Calculated results with some random noise added

formula & space group & case & theory & remark & result \\
\hline
beta-Si3N4 & - & Al_Si-V_N complex & approximate HSE06 & - & thermodynamic charge transition level (0/-1) from the valence band 3.69 eV \\
monoclinic HfO2 & P21/c & nearest-neighbour configuration of substitutional Ca on the Hf site and Zr occupying one Hf site & approximate HSE06 & the host may rearrange around Ca_Hf–Zr_Hf(0) & thermodynamic charge transition level (0/-2) from the valence band 1.34 eV \\
silicon & - & Si interstitial directly beside the Sb_Si substitutional defect & approximate HSE06 & Sb_Si–Si_i(+1) is lower with its parts further apart & transition level above valence band (+2/+1) 0.24 eV \\
monoclinic ZrO2 & - & Al_Zr-F_O complex & approximate HSE06 & - & transition level above valence band (+1/0) 0.14 eV \\
4H-CSi & - & complex formed by vanadium incorporated on the Si sublattice and a Si antisite on the C site & approximate HSE06 & - & transition level ε(+3/+2) measured from the VBM 0.22 eV \\
wurtzite AlN & - & substitutional Ti on the Al sublattice beside Ga on the Al site & approximate HSE06 & - & thermodynamic +1/0 level above the valence band 3.91 eV \\
HfZrO4 & Pc & Mg_Hf-Y_Hf complex, an ordered alloy & approximate HSE06 & the host may rearrange around Mg_Hf–Y_Hf(+1); Mg_Hf–Y_Hf can rearrange into a lower defect & transition level for +1/0 relative to the VBM 0.97 eV \\
CaF2 & Fm-3m & vacant F site paired with O on the F sublattice at nearest-neighbour distance & approximate HSE06 & - & +1/0 level, VBM-referenced 3.72 eV \\
wurtzite BeO & P63mc & H interstitial in the first coordination shell of the Be vacancy & approximate HSE06 & - & energy of the +1/0 transition above the valence band top 0.82 eV \\
wurtzite GaN & P63mc & single Sc atom replacing Ga adjacent to P at a site normally held by N & approximate HSE06 & P_N–Sc_Ga(+6) can rearrange into a lower defect; P_N–Sc_Ga(+6) may not be converged & (+6/+1) level measured from the valence band maximum -0.02 eV \\
alpha-Al2O3 & R-3c & complex of a C atom occupying an Al site and Mg on the Al site & approximate HSE06 & - & E(-1/-2) − E_VBM 5.81 eV \\
low quartz (SiO2) & - & carbon replacing an oxygen atom next to zirconium in place of one silicon atom & approximate HSE06 & C_O–Zr_Si(+3) has rearranged away from the named sites; C_O–Zr_Si(+3) may not be converged; C_O–Zr_Si(+2) may not be converged & thermodynamic charge transition level (+3/+2) from the valence band 1.52 eV \\